A fitted model's guesses for materials that may not exist (not calculations).

Within ML-r2SCAN, Al1 Y2 Zr1 (#123) is found to have a reflectivity at 550 nm of 53.8 %.
Within ML-r2SCAN, NbFe2Ni14Pd2Au2 (P1) is found to have a reflectivity at 550 nm of 65.8 %.
Within ML-r2SCAN, Dy2 Mn1 Si1 (#51) is found to have a reflectivity at 550 nm of 47.9 %.
Within ML-r2SCAN, Ag1 As3 Ni4 Sr2 (#115) is found to have a reflectivity at 550 nm of 48.3 %.
C1 Pd3 Zr2 (#99) was studied in ML-r2SCAN, where its reflectivity at 550 nm equals 46.2 %.
Mn2 Sn1 Zn1 (#225) was studied in ML-r2SCAN, where its reflectivity at 550 nm equals 50.0 %.
Within ML-r2SCAN, Cu3 Ga2 Zr1 (#194) is found to have a reflectivity at 550 nm of 50.9 %.
Mg11 Mo8 Sn2 Zn3 (#2) was studied in ML-r2SCAN, where its reflectivity at 550 nm equals 55.1 %.